Properties predicted by machine learning for possibly hypothetical materials

1. Be3ZnCd16Te20 (space group P1), Cd vacancy: ML-r2SCAN+rVV10 with HSE06 band edges (remark: further charges may be stable) (−/0) CTL above the VBM 0.36 eV